These calculated values have been blurred a little, so none is exact.

Based on approximate DFT-HSE06, the partitioning energy (bulk In<sub>0.5</sub>Ga<sub>0.5</sub>As minus bulk InP) for Se substituting for As or P at the In<sub>0.5</sub>Ga<sub>0.5</sub>As/InP(001) interface (2D concentration of 1.43×10¹⁴ atoms per cm²) is estimated at about -0.1 eV.
We report the approximate DFT-HSE06 E<sub>seg</sub> (relative to bulk Si<sub>0.75</sub>Ge<sub>0.25</sub>) for the Si-on-Si<sub>0.75</sub>Ge<sub>0.25</sub>(001) heterojunction with S incorporated on an interfacial Ge or Si lattice site (2D concentration of 1.66×10¹⁴ atoms per cm²) (remark: the alloy is an ordered stand-in) as about 0.02 eV.
[approximate r2SCAN+rVV10 with HSE06 band edges] The valence band offset E<sub>v</sub>(GaSe) − E<sub>v</sub>(Mo<sub>0.75</sub>W<sub>0.25</sub>S<sub>2</sub>) for a bilayer with Mo<sub>0.75</sub>W<sub>0.25</sub>S<sub>2</sub> on top of GaSe (remark: this method failed a lab check: barrier for holes) is about -0.4 eV.
In the approximate PBE0 description of the Sr<sub>Hf</sub>-La<sub>Zr</sub> associate in ordered Hf<sub>0.5</sub>Zr<sub>0.5</sub>O<sub>2</sub> (Pc, #7, ordered alloy) (remark: the host may rearrange around La_Zr–Sr_Hf(+2); the host may rearrange around Sr_Hf(+2)), the association energy ((La<sub>Zr</sub>–Sr<sub>Hf</sub>)<sup>+2</sup> from La<sub>Zr</sub><sup>0</sup> + Sr<sub>Hf</sub><sup>+2</sup>, positive means attraction) is about 0.3 eV.
The approximate DFT-r2SCAN energy for Al-site substitution in the AlN interior with respect to the main interfacial site for In substituting for Al or Ga at the AlN/GaN(0001) interface (2D concentration of 2.85×10¹⁴ atoms per cm²) is -0.01 eV.
At the approximate DFT-r2SCAN level, the energy of the lowest-lying structure found with net charge +2 and pair distance 3.9 Å, referenced to the closest pair for the F<sub>O</sub>-F<sub>O</sub> associate in rutile (titanium dioxide) (remark: sensitive to the host's soft mode) is about 0.6 eV.
The table lists the approximate r2SCAN+rVV10 with HSE06 band edges valence band offset E<sub>v</sub>(Al<sub>4</sub>C<sub>3</sub>) − E<sub>v</sub>(GeS) for Al<sub>4</sub>C<sub>3</sub>(0001) (R-3m)/GeS(100) (Pnma) as about 0.22 eV.
Checked the approximate HSE06 + spin-orbit coupling segregation energy E<sub>seg</sub> from the bulk for Ga for Si in plane 3 (site 1, with 1 Ge and 3 Si as neighbours) at a contact of amorphous Ti0.50(Si,Ge)0.50 on Si0.5Ge0.5, wide sample 3 and got -0.69 eV.
